Surrogate-model predictions

ZrSi(001) [Cmcm] deposited on Rb2HgO2(110) [I4/mmm] | estimated r2SCAN+rVV10 (remark: this method failed a lab check: work of separation) | work of separation: 1.5 J/m²
Pm-3m TlBr(100) on R-3 BiI3(01-12) | estimated r2SCAN+rVV10 | work of separation: 0.23 J/m²
HfMo2(110) [Fd-3m] deposited on Pd(111) [Fm-3m] | estimated r2SCAN+rVV10 | work of separation: 5.21 J/m²
Fm-3m ErSb(100) on Fm-3m ThSe(100) | estimated r2SCAN+rVV10 | work of separation: 1.39 J/m²
TaAs(001) [I41md] deposited on CaO(100) [Fm-3m] | estimated r2SCAN+rVV10 (remark: this method failed a lab check: work of separation) | work of separation: 2.8 J/m²
V(100) [Im-3m] deposited on Nb(110) [Im-3m] | estimated r2SCAN+rVV10 | work of separation: 4.05 J/m²
LaZn(100) [Pm-3m] deposited on ScGe2(021) [Cmcm] | estimated r2SCAN+rVV10 | work of separation: 2.61 J/m²
Sn(100) [I41/amd] deposited on NaInSe2(01-12) [R-3m] | estimated r2SCAN+rVV10 (remark: this method failed a lab check: work of separation) | work of separation: 0.38 J/m²